LuWN3 [C2/c] | ML-r²SCAN | A$_U$: 1.1
TlTi$_4$CsO$_{10}$ [P-1] | ML-HSE | birefringence Δn: 0.19
VScNa$_4$O$_5$F$_2$ [Cc] | ML-r2SCAN shifted to the HSE06 gap | predicted excess of the optical onset over the energy gap: 0.09 eV
Ag$_3$AuSr [Pm-3m] | ML-r²SCAN | CIE L*: 86